Estimated by a model fitted to DFT

Im-3m Cr(110) on R-3 ZnPtF6(12-32) by ML-estimated r2SCAN+rVV10 (remark: this method failed a lab check: work of separation) -> work of separation 4.8 J/m²
P6<sub>3</sub>/mmc titanium silicon carbide (0001)/Pnma barium hydride (001) by ML-estimated r2SCAN+rVV10 (remark: this method failed a lab check: work of separation) -> work of separation 1.84 J/m²
P6<sub>3</sub>/mmc V<sub>2</sub>GaC(0001)/I4/mcm pentaniobium trisilicide (101) by ML-estimated r2SCAN+rVV10 -> work of separation 4.94 J/m²
Pnma HfSi(210) on P21/m HfS3(001) by ML-estimated r2SCAN+rVV10 (remark: this method failed a lab check: work of separation) -> work of separation 0.93 J/m²
P2<sub>1</sub>3 PdGa(111)/Fm-3m thorium dioxide (111) by ML-estimated r2SCAN+rVV10 (remark: this method failed a lab check: work of separation) -> work of separation 1.13 J/m²
Fm-3m titanium nitride (100)/P4<sub>1</sub>2<sub>1</sub>2 Ti<sub>5</sub>Si<sub>4</sub>(001) by ML-estimated r2SCAN+rVV10 -> work of separation 2.47 J/m²
Fm-3m barium sulfide (100)/Pnma beryllium aluminate (010) by ML-estimated r2SCAN+rVV10 -> work of separation 1.32 J/m²
Fm-3m lanthanum monosulfide (100)/P2<sub>1</sub>/m hafnium tritelluride (001) by ML-estimated r2SCAN+rVV10 -> work of separation 1.42 J/m²
I-42d silica(100)/I-42d cadmium tin arsenide (110) by ML-estimated r2SCAN+rVV10 -> work of separation 1.42 J/m²
P-6m2 molybdenum phosphide (10-10)/Cmcm BaPd(111) by ML-estimated r2SCAN+rVV10 -> work of separation 2.17 J/m²
I4/mmm titanium hydride (101)/Fm-3m strontium telluride (100) by ML-estimated r2SCAN+rVV10 (remark: this method failed a lab check: work of separation) -> work of separation 0.55 J/m²
Fd-3m yttrium dititanate (110)/F-43m titanium cobalt antimonide (110) by ML-estimated r2SCAN+rVV10 -> work of separation 1.27 J/m²
Fm-3m aluminum(100)/P6<sub>3</sub>/mmc vanadium aluminum carbide (0001) by ML-estimated r2SCAN+rVV10 -> work of separation 4.17 J/m²
P-31m barium antimonate (11-20)/R-3m LiRhO<sub>2</sub>(10-14) by ML-estimated r2SCAN+rVV10 -> work of separation 2.06 J/m²
Fd-3m HfMo2(100) on P21/m Ir4Si5(001) by ML-estimated r2SCAN+rVV10 -> work of separation 4.54 J/m²
CuAu(101) deposited on TiSi-terminated pentatitanium trisilicide (0001) by ML-estimated r2SCAN+rVV10 (remark: this method has passed no lab check, and failed one on pairs that react) -> work of separation 2.96 J/m²